crystal; theory; remark; result
β-AlIn0.25Ga0.75O3/β-Al0.5In0.5GaO3 on β-Al0.5Ga1.5O3(−201); an ML model of a dielectric-dependent hybrid + SOC; this method failed a lab check; barrier height for electrons going from β-AlIn₀.₂₅Ga₀.₇₅O₃ to β-Al₀.₅In₀.₅GaO₃ -0.57 eV
Sr0.5Pb0.5ZrO3/SrHfO3 on SrSnO3(001); an ML model of a dielectric-dependent hybrid + SOC; this method failed a lab check; barrier height for electrons going from Sr₀.₅Pb₀.₅ZrO₃ to SrHfO₃ 0.87 eV
SrGeO₃/KNb₀.₅Ta₀.₅O₃ heterojunction, strained to SrTiO₃ (001); an ML model of a dielectric-dependent hybrid + SOC; this method failed a lab check; barrier height for electrons going from SrGeO₃ to KTa₀.₅Nb₀.₅O₃ 0.90 eV
β-Al0.5Ga1.5O3/β-AlIn0.5Ga0.5O3 on β-Al0.75Ga1.25O3(−201); an ML model of a dielectric-dependent hybrid + SOC; this method failed a lab check; barrier height for electrons going from β-Al₀.₅Ga₁.₅O₃ to β-AlIn₀.₅Ga₀.₅O₃ -0.14 eV
β-Al₀.₅In₀.₂₅Ga₁.₂₅O₃/β-Ga₁.₅Al₀.₅O₃ heterojunction, strained to β-AlGaO₃ (−201); an ML model of a dielectric-dependent hybrid + SOC; this method failed a lab check; barrier height for electrons going from β-Al₀.₅In₀.₂₅Ga₁.₂₅O₃ to β-Al₀.₅Ga₁.₅O₃ 0.14 eV
SrZrO₃/KTaO₃ heterojunction, strained to GdScO₃ (001); an ML model of a dielectric-dependent hybrid + SOC; this method failed a lab check; barrier height for electrons going from SrZrO₃ to KTaO₃ -1.86 eV
NaTaO₃/La₀.₅Bi₀.₅Ga₀.₂₅Sc₀.₇₅O₃ heterojunction, strained to NdGaO₃ (001); an ML model of a dielectric-dependent hybrid + SOC; this method failed a lab check; barrier height for electrons going from NaTaO₃ to La₀.₅Bi₀.₅Ga₀.₂₅Sc₀.₇₅O₃ 0.40 eV
LaY₀.₇₅Al₀.₂₅O₃/PbTiO₃ heterojunction, strained to KTaO₃ (001); an ML model of a dielectric-dependent hybrid + SOC; this method failed a lab check; barrier height for electrons going from LaAl₀.₂₅Y₀.₇₅O₃ to PbTiO₃ -3.26 eV
Ag₀.₅Na₀.₅NbO₃/CaTiO₃ heterojunction, strained to PbTiO₃ (001); an ML model of a dielectric-dependent hybrid + SOC; this method failed a lab check; barrier height for electrons going from Na₀.₅Ag₀.₅NbO₃ to CaTiO₃ 0.59 eV
La₀.₅Bi₀.₅Ga₀.₅In₀.₅O₃/AgNb₀.₇₅Ta₀.₂₅O₃ heterojunction, strained to SrTiO₃ (001); an ML model of a dielectric-dependent hybrid + SOC; this method failed a lab check; barrier height for electrons going from La₀.₅Bi₀.₅Ga₀.₅In₀.₅O₃ to AgTa₀.₂₅Nb₀.₇₅O₃ -1.58 eV
β-In₀.₅Al₀.₅GaO₃/β-In₀.₅Al₁.₅O₃ heterojunction, strained to β-Al₁.₂₅Ga₀.₇₅O₃ (010); an ML model of a dielectric-dependent hybrid + SOC; this method failed a lab check; barrier height for electrons going from β-Al₀.₅In₀.₅GaO₃ to β-Al₁.₅In₀.₅O₃ 0.99 eV
NaTaO3/Na0.5Ag0.5NbO3 on Na0.5Ag0.5NbO3(001); an ML model of a dielectric-dependent hybrid + SOC; this method failed a lab check; barrier height for electrons going from NaTaO₃ to Na₀.₅Ag₀.₅NbO₃ -0.87 eV
SrHfO₃/SrSnO₃ heterojunction, strained to KNbO₃ (001); an ML model of a dielectric-dependent hybrid + SOC; this method failed a lab check; barrier height for electrons going from SrHfO₃ to SrSnO₃ -2.11 eV
β-Al0.5Ga1.5O3/β-Al0.75In0.25GaO3 on β-Al0.25Ga1.75O3(010); an ML model of a dielectric-dependent hybrid + SOC; this method failed a lab check; barrier height for electrons going from β-Al₀.₅Ga₁.₅O₃ to β-Al₀.₇₅In₀.₂₅GaO₃ 0.02 eV
YSc₀.₅Al₀.₅O₃/Ba₀.₅Sr₀.₅Hf₀.₂₅Ti₀.₇₅O₃ heterojunction, strained to PrScO₃ (001); an ML model of a dielectric-dependent hybrid + SOC; this method failed a lab check; barrier height for electrons going from YAl₀.₅Sc₀.₅O₃ to Ba₀.₅Sr₀.₅Hf₀.₂₅Ti₀.₇₅O₃ -2.79 eV
CaSnO3/LaAl0.75Sc0.25O3 on SrTiO3(001); an ML model of a dielectric-dependent hybrid + SOC; this method failed a lab check; barrier height for electrons going from CaSnO₃ to LaAl₀.₇₅Sc₀.₂₅O₃ 1.67 eV
KSb₀.₅Nb₀.₅O₃/LaAlO₃ heterojunction, strained to NdGaO₃ (001); an ML model of a dielectric-dependent hybrid + SOC; this method failed a lab check; barrier height for electrons going from KNb₀.₅Sb₀.₅O₃ to LaAlO₃ 0.96 eV
β-AlGaO₃/β-AlGa₀.₅In₀.₅O₃ heterojunction, strained to β-AlGaO₃ (−201); an ML model of a dielectric-dependent hybrid + SOC; this method failed a lab check; barrier height for electrons going from β-AlGaO₃ to β-AlIn₀.₅Ga₀.₅O₃ -0.71 eV
β-Ga₁.₇₅Al₀.₂₅O₃/β-Ga₁.₅In₀.₅O₃ heterojunction, strained to β-Al₀.₇₅In₀.₅Ga₀.₇₅O₃ (010); an ML model of a dielectric-dependent hybrid + SOC; this method failed a lab check; barrier height for electrons going from β-Al₀.₂₅Ga₁.₇₅O₃ to β-In₀.₅Ga₁.₅O₃ -0.63 eV
NaNb₀.₇₅Ta₀.₂₅O₃/Pb₀.₅Ba₀.₅TiO₃ heterojunction, strained to Ba₀.₅Pb₀.₅TiO₃ (001); an ML model of a dielectric-dependent hybrid + SOC; this method failed a lab check; barrier height for electrons going from NaTa₀.₂₅Nb₀.₇₅O₃ to Ba₀.₅Pb₀.₅TiO₃ 0.06 eV
β-Al₁.₂₅In₀.₂₅Ga₀.₅O₃/β-In₀.₅Al₁.₅O₃ heterojunction, strained to β-AlGaO₃ (−201); an ML model of a dielectric-dependent hybrid + SOC; this method failed a lab check; barrier height for electrons going from β-Al₁.₂₅In₀.₂₅Ga₀.₅O₃ to β-Al₁.₅In₀.₅O₃ 0.19 eV
LaAl0.5Sc0.5O3/La0.5Y0.5InO3 on LaScO3(001); an ML model of a dielectric-dependent hybrid + SOC; this method failed a lab check; barrier height for electrons going from LaAl₀.₅Sc₀.₅O₃ to La₀.₅Y₀.₅InO₃ -1.27 eV
YSc₀.₅Al₀.₅O₃/PbSn₀.₅Zr₀.₅O₃ heterojunction, strained to SrTiO₃ (001); an ML model of a dielectric-dependent hybrid + SOC; this method failed a lab check; barrier height for electrons going from YAl₀.₅Sc₀.₅O₃ to PbZr₀.₅Sn₀.₅O₃ -2.81 eV
LaSc₀.₂₅Al₀.₇₅O₃/SrSn₀.₅Hf₀.₅O₃ heterojunction, strained to PbTiO₃ (001); an ML model of a dielectric-dependent hybrid + SOC; this method failed a lab check; barrier height for electrons going from LaAl₀.₇₅Sc₀.₂₅O₃ to SrHf₀.₅Sn₀.₅O₃ 0.35 eV
β-Al₀.₇₅In₀.₅Ga₀.₇₅O₃/β-Al₀.₂₅In₀.₅Ga₁.₂₅O₃ heterojunction, strained to β-Ga₂O₃ (−201); an ML model of a dielectric-dependent hybrid + SOC; this method failed a lab check; barrier height for electrons going from β-Al₀.₇₅In₀.₅Ga₀.₇₅O₃ to β-Al₀.₂₅In₀.₅Ga₁.₂₅O₃ -0.24 eV
LaY₀.₂₅Lu₀.₇₅O₃/LaScO₃ heterojunction, strained to BaSnO₃ (001); an ML model of a dielectric-dependent hybrid + SOC; this method failed a lab check; barrier height for electrons going from LaLu₀.₇₅Y₀.₂₅O₃ to LaScO₃ -0.79 eV
β-In₀.₅Al₀.₅GaO₃/β-AlGa₀.₅In₀.₅O₃ heterojunction, strained to β-AlIn₀.₅Ga₀.₅O₃ (010); an ML model of a dielectric-dependent hybrid + SOC; this method failed a lab check; barrier height for electrons going from β-Al₀.₅In₀.₅GaO₃ to β-AlIn₀.₅Ga₀.₅O₃ 0.14 eV
Pb₀.₅Ca₀.₅SnO₃/LaSc₀.₂₅Al₀.₇₅O₃ heterojunction, strained to SrTiO₃ (001); an ML model of a dielectric-dependent hybrid + SOC; this method failed a lab check; barrier height for electrons going from Ca₀.₅Pb₀.₅SnO₃ to LaAl₀.₇₅Sc₀.₂₅O₃ 1.70 eV
β-Al0.75In0.25GaO3/β-Al1.25In0.25Ga0.5O3 on β-Al0.75In0.5Ga0.75O3(001); an ML model of a dielectric-dependent hybrid + SOC; this method failed a lab check; barrier height for electrons going from β-Al₀.₇₅In₀.₂₅GaO₃ to β-Al₁.₂₅In₀.₂₅Ga₀.₅O₃ 0.20 eV
β-In₀.₅Al₀.₅GaO₃/β-Ga₂O₃ heterojunction, strained to β-Al₀.₇₅In₀.₅Ga₀.₇₅O₃ (010); an ML model of a dielectric-dependent hybrid + SOC; this method failed a lab check; barrier height for electrons going from β-Al₀.₅In₀.₅GaO₃ to β-Ga₂O₃ 0.02 eV
β-Al₀.₅In₀.₂₅Ga₁.₂₅O₃/β-AlGa₀.₅In₀.₅O₃ heterojunction, strained to β-Al₀.₇₅In₀.₅Ga₀.₇₅O₃ (−201); an ML model of a dielectric-dependent hybrid + SOC; this method failed a lab check; barrier height for electrons going from β-Al₀.₅In₀.₂₅Ga₁.₂₅O₃ to β-AlIn₀.₅Ga₀.₅O₃ 0.12 eV
PbZrO₃/LaY₀.₂₅Sc₀.₇₅O₃ heterojunction, strained to PbSnO₃ (001); an ML model of a dielectric-dependent hybrid + SOC; this method failed a lab check; barrier height for electrons going from PbZrO₃ to LaSc₀.₇₅Y₀.₂₅O₃ 2.07 eV